Crystal & Space group & Theory & Remark & Result \\
\hline
ScIn3 on Ga2AsP(110) & - & ML-r2SCAN meta-GGA & - & interfacial energy 0.42 J/m^2 \\
Rh (001)/M′-fergusonite-structured YTaO4 (−111) stack & - & ML-r2SCAN+rVV10 with HSE06 band edges & - & Schottky barrier to the conduction band 2.27 eV \\
Rh(001) on MgF2(101) (rutile structure) & - & ML-r2SCAN+rVV10 & this method failed a lab check & work of separation 0.72 J/m^2 \\
V-Cr-Mn compound VCr2Mn & F-43m, #216 & ML-r2SCAN meta-GGA & - & estimated energy gap 0.00 eV \\